# Machine-learning estimates for materials that may not exist (not calculations)

We ran ML-DFT-r2SCAN on Co2Pd3Os3 in P4/mmm, no. 123 and found that its bulk modulus K is 250 GPa.